Surrogate-model predictions

Task: estimate the ML-estimated HSE06 result for the In_B-Ni_i pair in BN in F-43m.
Answer: binding energy (positive if they attract) (Fermi level at mid-gap) 0.33 eV

Task: estimate the surrogate HSE06 result for one Au atom in place of a host C atom and interstitial F side by side in 4H-SiC.
Answer: Fermi-level-dependent binding energy at the conduction band's bottom -0.29 eV

Q: What does estimated HSE06 give for the Ba_Si-H_i pair in α-quartz SiO2?
A: The association energy for Ba_Si(-2) + H_i(-1) → Ba_Si–H_i(-3) is -0.89 eV.

Task: estimate the estimated HSE06 result for a single Fe atom replacing Al directly beside the Cr interstitial in α-Al2O3.
Answer: equilibrium binding energy at mid-gap 1.25 eV

Q: What does surrogate HSE06 give for one W atom in place of a host Hf atom as a nearest neighbour of the Sb_Zr substitutional defect in HfZrO4 in Pc (an ordered alloy)?
A: The binding energy of the complex formed via Sb_Zr(-2) + W_Hf(-3) → Sb_Zr–W_Hf(-5) is -0.15 eV.

Q: What does ML-hybrid DFT (HSE06) give for N on O's site next to interstitial vanadium (V, which isn't a vacancy) in HfSiO4 in I41/amd?
A: The complex binding energy (Fermi level in the middle of the gap, positive if bound) is 1.9 eV.

Task: estimate the ML-predicted HSE06 result for the nearest-neighbour pair of the Ni interstitial and one C atom in place of a host S atom in bulk 2H-WS2.
Answer: binding energy (positive if they attract) (C_S(-1) + Ni_i(+1) → C_S–Ni_i(0)) 1.31 eV

Task: estimate the ML-HSE06 result for a single Mg atom replacing Zn and an interstitial Li atom on neighbouring sites in InGaZnO4 in P2/m (an ordered alloy).
Answer: binding energy (positive if they attract) (Mg_Zn(0) + Li_i(+1) → Mg_Zn–Li_i(+1)) -0.03 eV

Task: estimate the surrogate HSE06 result for the Ba_Zn-Zr_Zn complex in zinc-blende ZnS.
Answer: binding energy with the Fermi level at mid-gap 0.18 eV

Q: What does ML-estimated HSE06 give for the 1NN complex of one As atom in place of a host Ce atom with the Mn_Ce substitutional defect in cubic CeO2?
A: The binding energy (attraction positive) for As_Ce(+1) + Mn_Ce(-2) → As_Ce–Mn_Ce(-1) is 0.74 eV.

Task: estimate the surrogate HSE06 result for a complex of a single Sc atom replacing W and Al occupying one W site at nearest-neighbour separation in 2H-WSe2 in P63/mmc.
Answer: pair binding energy (Al_W(-1) + Sc_W(-1) → Al_W–Sc_W(-2)) 0.27 eV

Q: What does ML-estimated HSE06 give for a single Hf atom replacing Ti in the first coordination shell of Hf at a site normally held by Ti in antiferrodistortive SrTiO3?
A: The binding energy of the neutral pair is -0.14 eV.

Q: What does ML-HSE06 give for Cu at a site normally held by Ga adjacent to Fe occupying one Ga site in wurtzite GaN?
A: The charge-conserving binding energy for Cu_Ga(0) + Fe_Ga(0) + h⁺ → Cu_Ga–Fe_Ga(+1) is 0.31 eV.

Q: What does ML-DFT-HSE06 give for substitutional magnesium on the silicon site neighboring vanadium in an interstitial position in β-Si₃N₄?
A: The Eb (> 0 is attractive) for Mg_Si¹⁻ + vanadiumᵢ²⁺ → (Mg_Si–vanadiumᵢ)¹⁺ is 2.39 eV.

Task: estimate the ML-predicted HSE06 result for S substituting for O directly beside the Li_i defect in bixbyite Y2O3.
Answer: fixed-charge binding energy (q = +3) -0.3 eV

Q: What does estimated HSE06 give for Ge replacing a Si atom beside an As_Si substitution in diamond cubic Si in Fd-3m?
A: The binding energy (positive if they attract) (Fermi level at the valence band's top) is -0.01 eV.